Machine-learning estimates, not calculations

crystal	space group	case	method	remark	transition level above valence band (+1/0) [eV]
o-HfO2	Pca21	cobalt atom at an interstitial site beside tellurium substituting for oxygen	estimated HSE06	shallow levels aren't counted	4.35